Machine-learning estimates, not calculations

4H-SiC (P63mc), extra O atom between lattice sites in the first coordination shell of interstitial Li; estimated HSE06 (remark: shallow levels aren't counted); +1/-1 level, VBM-referenced 2.14 eV
polar orthorhombic HfO2, substitutional phosphorus on the hafnium sublattice paired with a hydrogen atom at an interstitial site; surrogate HSE06 (remark: shallow levels aren't counted); transition level below conduction band (+2/0) 2.67 eV
α-Al2O3 (R-3c), Be substituting for Al immediately neighbouring the Ge_Al substitutional defect; ML-HSE06; binding energy with pair and constituents neutral 5.48 eV
sinoite (Si2N2O), Cd on Si's site next to Sr on Si's site; ML-HSE06; complex binding energy, Cd_Si(0) + Sr_Si(+1) → Cd_Si–Sr_Si(+1) 1.54 eV